Surrogate-model predictions for known or invented materials.

formula, symmetry, theory, highest phonon frequency [cm-1]
Pb2NiNpO8, Cmmm, ML-r2SCAN+U, 753
IrTa₃O₆, R-3, ML-r2SCAN+U, 757
Mn₃MoO₆, R-3, ML-r2SCAN+U, 744
Hf4CoP, P4/mcc, ML-DFT-r2SCAN, 287
BaSrCu₂S₃, Pmmm, ML-r2SCAN+rVV10, 320
AgW₃O₉F, I-42m, ML-DFT-r2SCAN, 1061
BiPSiO6, P-31c, ML-DFT-r2SCAN, 954
YFeSbRhO₇, Imma, ML-DFT-r2SCAN, 757
Mg₂CoN₂, P2/m, ML-DFT-r2SCAN, 731
BaCaGe, Pnma, ML-DFT-r2SCAN, 196
Cs₂K₄Rb₇Ho₃F₂₂, P-1, ML-DFT-r2SCAN, 440
LaV₂(P₂O₇)₂, P-1, ML-r2SCAN+U, 1250
AlGaAg₂P₄S₁₂, P2, ML-DFT-r2SCAN, 616
Ba3Li2VO9, P-3m1, ML-r2SCAN+U, 785
Mg₃CdHg₉O₁₃, P-31c, ML-DFT-r2SCAN, 680
Ho(SeO₃)F, P2₁/c, ML-DFT-r2SCAN, 869
GaAl₃Sb₄, P-43m, ML-r2SCAN+rVV10, 340
Nb₂Cr₃Ge₂Rh₃O₁₈, P3m1, ML-r2SCAN+U, 818
Co₃Al, Pm-3m, ML-DFT-r2SCAN, 368
Ag₂NaAl₃F₁₂, P2₁/m, ML-DFT-r2SCAN, 758
SmAsTe, Pnma, ML-r2SCAN+rVV10, 205
Ag2ScAlSe4, I-4, ML-r2SCAN+rVV10, 375
Tl₂SeO₃, Pc, ML-r2SCAN+rVV10, 773
BaSrMgSeO6, F-43m, ML-DFT-r2SCAN, 741